Surrogate-model predictions

When the Te_O-V_Hf complex in polar orthorhombic HfO2 (Pca21) is calculated with surrogate HSE06, the energy lowering upon pairing, Te_O(+4) + v_Hf(0) → Te_O–v_Hf(+4) is 7.51 eV. When interstitial Mn immediately neighbouring the Mn_i defect in zinc-blende GaAs (F-43m) is calculated with estimated HSE06, the pair binding energy for a Fermi level at mid-gap is 0.52 eV. We ran surrogate HSE06 on interstitial Ni in the first coordination shell of a single Fe interstitial in bixbyite Y2O3 and found that its binding energy when E_F lies at mid-gap is -0.06 eV. When O on Be's site next to S on O's site in wurtzite BeO is calculated with surrogate HSE06, the fixed-charge binding energy for O_Be(+2) + S_O(0) → O_Be–S_O(+2) is 3.18 eV.